compound, symmetry, theory, energy at which direct absorption first reaches 1 per micrometre [eV]
Si15Ge15H16N4, #132, ML-r2SCAN+rVV10 shifted to the HSE06 gap, 1.8
Cu16Cd7CoO32, #5, ML-r2SCAN+U shifted to the HSE06 gap, 1.8
LiSbH2Cl8, #2, ML-r2SCAN+rVV10 shifted to the HSE06 gap, 3.4
K4IrCuSn9, #129, ML-r2SCAN+rVV10 shifted to the HSE06 gap, 1.1
Sr2AgF7, #140, ML-r2SCAN shifted to the HSE06 gap, 2.9
Ba2NdAg5S6, #12, ML-r2SCAN shifted to the HSE06 gap, 2.6
C10H17Cr3S5, P-1, ML-r2SCAN+rVV10 shifted to the HSE06 gap, 2.2
Tl2HfI4Br2, #4, ML-r2SCAN+rVV10 shifted to the HSE06 gap, 3.4
PrBiV2O8, #119, ML-r2SCAN shifted to the HSE06 gap with spin–orbit coupling, 4.1
cesium perrhenate, #88, ML-r2SCAN shifted to the HSE06 gap, 6.0
yttrium oxysulphide, #164, ML-r2SCAN shifted to the HSE06 gap, 4.9
RbHoP4O12, #14, ML-r2SCAN+rVV10 shifted to the HSE06 gap, 8.2
Rb2AgSbCl6, P21/c, ML-r2SCAN shifted to the HSE06 gap with spin–orbit coupling, 2.8
C24H22N8O8Zn, #2, ML-r2SCAN+rVV10 shifted to the HSE06 gap, 3.3
HgC10N2H8Br2, #65, ML-r2SCAN+rVV10 shifted to the HSE06 gap, 3.1
C13H21Cl2AuN2Pd, P-1, ML-r2SCAN+rVV10 shifted to the HSE06 gap, 4.4
C2H8N4O4S2, #2, ML-r2SCAN+rVV10 shifted to the HSE06 gap, 4.3
CuGaI2Br2, C2, ML-r2SCAN+rVV10 shifted to the HSE06 gap, 3.2
Na6CdS4, #186, ML-r2SCAN+rVV10 shifted to the HSE06 gap, 3.1
C5H4NiN2O5, #15, ML-r2SCAN+rVV10 shifted to the HSE06 gap, 4.4
V4In4GeO16, Cm, ML-r2SCAN+U shifted to the HSE06 gap, 2.6
Na3Y(LaO3)2, #14, ML-r2SCAN shifted to the HSE06 gap, 5.6
Rb3GaTcI3Cl6, #8, ML-r2SCAN+rVV10 shifted to the HSE06 gap, 1.9
CrSnSbO6, #163, ML-r2SCAN+U shifted to the HSE06 gap, 3.8
Cd4BeO5, #4, ML-r2SCAN shifted to the HSE06 gap, 1.7
Si2O3Cl2, #5, ML-r2SCAN+rVV10 shifted to the HSE06 gap, 7.7
C16H15NaN4O3S, #2, ML-r2SCAN+rVV10 shifted to the HSE06 gap, 3.5
CALYO, #62, ML-r2SCAN shifted to the HSE06 gap, 6.3
RbAgCdO2, #8, ML-r2SCAN+rVV10 shifted to the HSE06 gap, 2.8
CsCaFeH6, #216, ML-r2SCAN shifted to the HSE06 gap, 3.8
RbSrUO4, #107, ML-r2SCAN+U shifted to the HSE06 gap, 5.1
Li2HfBr6, #162, ML-r2SCAN+rVV10 shifted to the HSE06 gap, 4.4